{"compound": "rhombohedral Mn2MoReO6", "space_group": "R3", "method": "ML-r2SCAN+U", "maximum local moment m_max [Bohr magnetons]": 4.2}
{"compound": "Sr4Al3InH20", "space_group": "P21/m", "method": "ML-DFT-r2SCAN", "high-frequency edge of the phonon DOS [cm-1]": 1868}
{"compound": "orthorhombic RbK2VSe3S", "space_group": "Pnma", "method": "ML-r2SCAN+rVV10 shifted to the HSE06 gap", "n(0)": 2.23}
{"compound": "Cu3BaFe4O12", "space_group": "Im-3", "method": "ML-r2SCAN+U", "d ln μ/d ln V of the magnetic moment μ": 0.27}
{"compound": "Ag18Bi5TaSe18", "space_group": "P1", "method": "ML-r2SCAN+rVV10 and r2SCAN", "abs(dh) [pC/N]": 10.40}
{"compound": "rhombohedral CaMg3In8", "space_group": "R3m", "method": "ML-DFT-r2SCAN", "absorptive part of the interband relative permittivity at 0.5 eV": 170}
{"compound": "hexagonal SrAg2Al3", "space_group": "P6/mmm", "method": "ML-DFT-r2SCAN", "remark": "probably metallic, and in good metals electrons carry most of the heat", "lower limit of lattice thermal conductivity [W/m·K]": 0.85}
{"compound": "triclinic Au7H10Al3FAgO12P3", "space_group": "P-1", "method": "ML-r2SCAN+rVV10", "atomization energy per atom [eV/atom]": 4.34}
{"compound": "triclinic Na3MgFeO4", "space_group": "P-1", "method": "ML-r2SCAN+U", "net spin moment [μ_B/atom]": 0.000}
{"compound": "monoclinic Ga(PO4)F", "space_group": "C2/c", "method": "ML-r2SCAN+U", "vib. free energy (298 K) [meV/atom]": 64}
{"compound": "MoP2 (010) [Cmc21] covered by Cu3Sn (100) [Pmmn]", "method": "ML-r2SCAN+rVV10", "contact potential difference Φ(film) − Φ(substrate) [eV]": -0.22}
{"compound": "KBeScS3", "space_group": "Cmcm", "method": "ML-r2SCAN+rVV10 and r2SCAN", "ωLO,max [cm-1]": 638}
{"compound": "Ta2Cu3Zn3", "space_group": "Pm", "method": "ML-DFT-r2SCAN", "CIELAB lightness": 78.0}
{"compound": "tetragonal ordered Mg0.25Zn0.75S", "space_group": "I-42m", "method": "ML-r2SCAN+rVV10 and r2SCAN", "elastic constant C66 [GPa]": 43.7}
{"compound": "monoclinic Co3Ni3Ru2Rh4", "space_group": "P21/m", "method": "ML-DFT-r2SCAN", "width of the hyperbolic frequency range [eV]": 0.000}
{"compound": "CaTcO4Cl", "space_group": "C2/m", "method": "ML-DFT-r2SCAN", "hole DOS mass mdh [m_0]": 11.3}